Properties predicted by machine learning for materials that may not exist (not simulated directly).

## Y4InN2S (P-6m2), (11-20) surface
ML-r2SCAN results
E_vac − EF: 2.70 eV

## LaSi/4H-SiC(0001)
ML-r2SCAN with HSE06 band edges results
remark: this method failed a lab check
ΦBn: 0.98 eV

## K2FeSiO4 (F-43m)
ML-r2SCAN+U and HSE06 results
ε(0): 7.9

## Hf7ThSc8Al8C8 (P4/mmm)
ML-LDA results
K0: 129 GPa

## Al-Te glass (50 at.% Te, balance Al)
ML-r2SCAN with HSE06's shift results
remark: a learned potential made the glass; this method failed a lab check
predicted Tauc-plot optical bandgap: 1.46 eV

## ordered ThGe0.5Si0.5 (Pmc21)
ML-LDA results
K0: 104 GPa

## K4Ge2PbSe2S4 (P2), calculated at 300 K
ML-r2SCAN results
isotopically pure lattice thermal conductivity: 0.64 W/mK

## Ga0.0625In0.9375As/In0.625Al0.375As0.8125Sb0.1875 heterojunction (substrate: Al0.1875Ga0.8125Sb(001))
ML-HSE06 with spin–orbit coupling results
remark: this method failed a lab check
VBO (In0.9375Ga0.0625As − In0.625Al0.375As0.8125Sb0.1875): -0.03 eV